This document contains no calculations or measurements, only machine-learned estimates of what each named method would give. Some random noise has been added.

Using surrogate r2SCAN, we find that the relaxed interfacial work of separation for a film of Cu(111) on Ti-terminated Ti5Si3(10-11) with B at an areal density of 4.9 nm^-2 at the interface (remark: not checked against measurements) is about 3.0 J/m².
System: the Tl(0001)/LiTaO3(10-10) junction incorporating H at 12.8 atoms per nm² (remark: this method failed a lab check: a work of adhesion's change between two substrates); functional: surrogate r2SCAN+rVV10; relaxed work of separation (cost per unit area of detaching the film, with the impurity on the more favourable face): about 0.3 J/m².
In this work, the work of separation (relaxed, with the impurity staying on whichever surface gives the lower energy) for the W(110)/HfN(110) interface with 1.0e15 Cl atoms per square centimetre (remark: not checked against measurements) at the surrogate r2SCAN level is 0.61 J/m².
For the Eb (neutral defects, energy released on pairing) of Be on Si's site next to interstitial Li in zinc-blende SiGe (F-43m, an ordered alloy), surrogate HSE06 yields 1.2 eV.
Within the surrogate r2SCAN approximation, the work of separation for Sn(100) on PtSi(111) with C at a dose of 1.1e15 cm^-2 trapped beneath the film (remark: not checked against measurements) takes the value about 0.9 J/m².
